# Predictions of a model fitted to DFT for real and hypothetical materials

compound; space group; case; method; monoisotopic lattice thermal conductivity [W/m-K]
Na4TeO5; I4; at 300 K; ML-DFT-r2SCAN; 3.5